Surrogate-model predictions

Crystal  Functional  Remark  W_sep [J m-2]
Nb2C(100) (Pnma)/VB(111) (Cmcm) interface  ML-estimated r2SCAN+rVV10  -  3.58
Pt2Si(101) (I4/mmm)/LiPb(11-20) (R-3m) interface  ML-estimated r2SCAN+rVV10  -  1.97
Ta5Ge3(110) (I4/mcm)/Ta2N(10-10) (P-31m) interface  ML-estimated r2SCAN+rVV10  -  4.66
Sb(0001) on PdSi(111) (MnP structure)  ML-estimated r2SCAN+rVV10  this method has passed no lab check, and failed one on pairs that react  0.99
LiZn(100) (Fd-3m)/KF(100) (Fm-3m) interface  ML-estimated r2SCAN+rVV10  this method failed a lab check: work of separation  0.39
NbO(100) (Pm-3m)/GaP(110) (F-43m) interface  ML-estimated r2SCAN+rVV10  this method failed a lab check: work of separation  2.08
MoTe2(001) (P21/m)/V3S(110) (I-42m) interface  ML-estimated r2SCAN+rVV10  -  1.38
Fd-3m Bi2Ir2O7(100) on Fm-3m Pb(100)  ML-estimated r2SCAN+rVV10  -  1.24
LaSF(001) (P4/nmm)/Al2O3(0001) (R-3c) interface  ML-estimated r2SCAN+rVV10  -  1.11
ZrNi3(0001) (P63/mmc)/Pd13Te3(111) (Fd-3m) interface  ML-estimated r2SCAN+rVV10  -  3.57
Cu(110) (Fm-3m)/YCuS2(100) (Pnma) interface  ML-estimated r2SCAN+rVV10  this method failed a lab check: work of separation  1.15
PdAs2(100) (Pa-3)/GaSb(110) (F-43m) interface  ML-estimated r2SCAN+rVV10  this method failed a lab check: work of separation  0.99
ZrW2(100) (Fd-3m)/NdHg(100) (Pm-3m) interface  ML-estimated r2SCAN+rVV10  -  3.67
Ta4N5(100) (I4/m)/Ni3Si(100) (Pm-3m) interface  ML-estimated r2SCAN+rVV10  -  3.41
V2AlC(0001) (P63/mmc)/CaSb2O6(11-20) (P-31m) interface  ML-estimated r2SCAN+rVV10  this method failed a lab check: work of separation  4.81
Ta3S2(010) (Aem2)/MgF2(100) (P42/mnm) interface  ML-estimated r2SCAN+rVV10  this method failed a lab check: work of separation  0.52